Estimated by a model fitted to DFT

When a complex of a hafnium monovacancy and barium substituting for hafnium in m-hafnium(IV) oxide is calculated with ML-HSE06 (remark: shallow levels aren't counted), the transition level ε(0/2−) measured down from the CBM is 3.9 eV. We ran surrogate HSE06 on a complex of a hydrogen interstitial and germanium substituting for silicon in 4H-carborundum (P6_3mc, #186) (remark: shallow levels aren't counted) and found that its transition level ε(+/−) measured from the VBM is 1.85 eV. When a complex of yttrium substituting for gallium and phosphorus substituting for gallium in α-gallium mononitride is calculated with estimated HSE06, the association energy (P_Ga^{×} + Y_Ga^{×} -> (P_Ga–Y_Ga)^{×}, positive = bound) is 0.54 eV. We ran surrogate HSE06 on a complex of a silicon monovacancy and iron substituting for silicon in alpha-quartz silicon(IV) oxide (P3_221, #154) and found that its association energy (Fe_Si′ + V_Si′′ -> (Fe_Si–V_Si)′′′, positive = bound) is -0.02 eV.